tetragonal Sc2Pd4ZnPb3 in P-4m2, no. 115 | ML-r²SCAN | cohesive energy (E_coh) 3.89 eV/atom
orthorhombic K2BaO2F4 in Cmc2_1, no. 36 | ML-r²SCAN | cohesive energy (E_coh) 3.99 eV/atom
triclinic K12Ti12TePbS34 in P-1, no. 2 | ML-r²SCAN | cohesive energy (E_coh) 4.38 eV/atom
tetragonal W3Be4As4 in I4/mmm, no. 139 | ML-r²SCAN | cohesive energy (E_coh) 4.61 eV/atom
trigonal ZrMo2N4 in P-3m1, no. 164 | ML-r²SCAN | cohesive energy (E_coh) 6.00 eV/atom
triclinic Cu6PdPt(HSO3)2(SO3)2Cl4 in P1, no. 1 | ML-r²SCAN | cohesive energy (E_coh) 3.86 eV/atom
monoclinic Si2Pd4Pt3 in C2/m, no. 12 | ML-r²SCAN | cohesive energy (E_coh) 5.25 eV/atom
orthorhombic Pd5CuGe2 in Immm, no. 71 | ML-r²SCAN | cohesive energy (E_coh) 4.37 eV/atom
orthorhombic Ag2Mn3O4 in Pna2_1, no. 33 | ML-r²SCAN | cohesive energy (E_coh) 4.33 eV/atom
trigonal SrMn2PtTe6 in P-3m1, no. 164 | ML-r²SCAN | cohesive energy (E_coh) 3.39 eV/atom
tetragonal Ta5InSe6O4 in I-4, no. 82 | ML-r²SCAN+rVV10 | cohesive energy (E_coh) 6.09 eV/atom
orthorhombic ScZn2Ir2 in Cmmm, no. 65 | ML-r²SCAN | cohesive energy (E_coh) 4.79 eV/atom